Estimated by a model fitted to DFT

At the ML-predicted r2SCAN+rVV10 level, Fm-3m Cu(100) on P-43m Cu3NbSe4(100) (remark: this method failed a lab check: work of separation) shows a work of separation of 1.1 J/m². At the ML-predicted r2SCAN+rVV10 level, the cubic Ag(111)/orthorhombic LiB$_{3}$O$_{5}$(100) interface (remark: this method failed a lab check: work of separation) shows a work of separation of 0.5 J/m². At the ML-predicted r2SCAN+rVV10 level, a film of Bi(0001) on Ti-terminated Ti$_{2}$SnC(0001) (remark: this method has passed no lab check, and failed one on pairs that react) shows a work of separation of 1.8 J/m². At the ML-predicted r2SCAN+rVV10 level, the hexagonal Zn(0001)/tetragonal Nb$_{3}$B$_{2}$(100) interface shows a work of separation of 3.1 J/m². According to ML-predicted r2SCAN+rVV10, the hexagonal Ti(10$\bar{1}$0)/cubic Au(100) interface has a work of separation of 4.2 J/m². According to ML-predicted r2SCAN+rVV10, the tetragonal Mo$_{2}$N(101)/cubic Ca$_{4}$Al$_{6}$O$_{13}$(100) interface (remark: this method failed a lab check: work of separation) has a work of separation of 1.2 J/m². At the ML-predicted r2SCAN+rVV10 level, a film of Pb(001) on MoO$_{2}$($\bar{1}$01) (remark: this method has passed no lab check, and failed one on pairs that react) shows a work of separation of 0.6 J/m². At the ML-predicted r2SCAN+rVV10 level, the hexagonal Ru(10$\bar{1}$0)/tetragonal IrO$_{2}$(100) interface shows a work of separation of 3.5 J/m². At the ML-predicted r2SCAN+rVV10 level, Fm-3m TaN(100) on P63/mmc Tb(10-11) shows a work of separation of 2.8 J/m². At the ML-predicted r2SCAN+rVV10 level, P6/mmm YbSi2(10-11) on R-3m Bi2Se3(0001) (remark: this method failed a lab check: work of separation) shows a work of separation of 0.5 J/m². According to ML-predicted r2SCAN+rVV10, F-43m SiGe(110) on Pbam Pb3O4(100) has a work of separation of 2.3 J/m². At the ML-predicted r2SCAN+rVV10 level, the cubic K$_{2}$S(111)/tetragonal HfO$_{2}$(100) interface shows a work of separation of 0.6 J/m². According to ML-predicted r2SCAN+rVV10, Pm-3m TiRu(100) on P6/mmm SrPd5(10-10) has a work of separation of 5 J/m². According to ML-predicted r2SCAN+rVV10, the orthorhombic CaSO$_{4}$(001)/monoclinic NdPO$_{4}$(001) interface has a work of separation of 0.8 J/m². According to ML-predicted r2SCAN+rVV10, the hexagonal Ta$_{2}$GaC(0001)/monoclinic Zn$_{2}$V$_{2}$O$_{7}$(110) interface (remark: this method failed a lab check: work of separation) has a work of separation of 3 J/m². According to ML-predicted r2SCAN+rVV10, the trigonal Ho$_{2}$O$_{2}$Se(01$\bar{1}$1)/orthorhombic CuSbS$_{2}$(100) interface has a work of separation of 0.7 J/m². According to ML-predicted r2SCAN+rVV10, the tetragonal Mo$_{2}$N(100)/orthorhombic TaB(111) interface has a work of separation of 4.4 J/m². At the ML-predicted r2SCAN+rVV10 level, the cubic Nb(110)/hexagonal YB$_{2}$(10$\bar{1}$1) interface shows a work of separation of 3.5 J/m². At the ML-predicted r2SCAN+rVV10 level, Pm-3m BaNbO3(100) on Fm-3m PtSn2(111) shows a work of separation of 1.3 J/m². According to ML-predicted r2SCAN+rVV10, the cubic Ta(111)/rhombohedral ZnPdF$_{6}$(0001) interface (remark: this method failed a lab check: work of separation) has a work of separation of 6.4 J/m². According to ML-predicted r2SCAN+rVV10, the cubic ScAs(100)/tetragonal ZnSiAs$_{2}$(100) interface (remark: this method failed a lab check: work of separation) has a work of separation of 0.6 J/m². According to ML-predicted r2SCAN+rVV10, P-6m2 WN(0001) on I41/amd Sn(101) has a work of separation of 3.3 J/m². According to ML-predicted r2SCAN+rVV10, the cubic AcH$_{2}$(110)/orthorhombic Ru$_{2}$Si(010) interface has a work of separation of 1.9 J/m². At the ML-predicted r2SCAN+rVV10 level, the hexagonal Y$_{5}$Ge$_{3}$(10$\bar{1}$0)/cubic FeSi(110) interface (remark: this method failed a lab check: work of separation) shows a work of separation of 3.3 J/m². At the ML-predicted r2SCAN+rVV10 level, a film of Cd(0001) on BeAl$_{2}$O$_{4}$(100) (remark: this method failed a lab check: a work of adhesion's change between two substrates) shows a work of separation of 1.1 J/m². According to ML-predicted r2SCAN+rVV10, the monoclinic Pt$_{3}$Si(110)/triclinic HfZrO$_{4}$(110) [baddeleyite (110)] interface (remark: this method failed a lab check: work of separation) has a work of separation of 1.7 J/m². According to ML-predicted r2SCAN+rVV10, the cubic NaCl(110)/rhombohedral Bi$_{2}$GeTe$_{4}$(0001) interface has a work of separation of 0.2 J/m². At the ML-predicted r2SCAN+rVV10 level, the tetragonal CoPt(101)/tetragonal NbTe$_{4}$(110) interface shows a work of separation of 1.6 J/m². According to ML-predicted r2SCAN+rVV10, the tetragonal LaOBr(001)/triclinic HfZrO$_{4}$(001) [baddeleyite (001)] interface has a work of separation of 0.3 J/m². According to ML-predicted r2SCAN+rVV10, the hexagonal Mo$_{2}$GaC(0001)/tetragonal Cr$_{5}$B$_{3}$(112) interface has a work of separation of 5.6 J/m². According to ML-predicted r2SCAN+rVV10, the cubic Ag(111)/rhombohedral KLaO$_{2}$(0001) interface (remark: this method failed a lab check: work of separation) has a work of separation of 0.4 J/m². At the ML-predicted r2SCAN+rVV10 level, the cubic MnO(100)/cubic BaTe(100) interface shows a work of separation of 0.6 J/m².